RhSbS$_{3}$ [Pnma], P-for-S substitution (P$_{S}$), at the chemical potential limit most favorable to the defect by ML-r²SCAN with HSE06 band edges (remark: further charges may be stable) -> formation energy with Fermi level in mid gap 0.9 eV
thorite (ThSiO$_{4}$) by ML-hybrid DFT (HSE06) -> predicted band gap 6.9 eV